Surrogate-model predictions

Task: estimate the ML-predicted r2SCAN result for interstitial As in the -1 charge state in SiC [P63mc] (4H).
Answer: migration barrier 1.69 eV